Surrogate-model predictions

Task: estimate the ML-estimated HSE result for substitutional iron on the copper site adjacent to substitutional silicon on the copper site in cuprite (Cu2O).
Answer: binding energy (positive if they attract) (between neutral defects) 0.46 eV